# Output of a DFT surrogate for real and hypothetical materials (not calculations)

Calculations on tetragonal GeMoF5 (I41/amd, #141) with ML-hybrid DFT (HSE06) yield an electronic dielectric constant of 2.7.

Calculations on tetragonal hafnium germanate (HfGeO4) (I41/amd, #141) with ML-HSE06, on the structure from r²SCAN yield a high-frequency dielectric constant (HSE06) of 3.7.

With ML-DFT (r2SCAN), we obtain for orthorhombic In2AlPSe3 (P2221, #17) an electronic dielectric constant of 7.0.

With ML-DFT (r2SCAN), we obtain for tetragonal Li2AgAsS4 (I-4, #82) an ion-clamped dielectric constant (r²SCAN) of 5.2.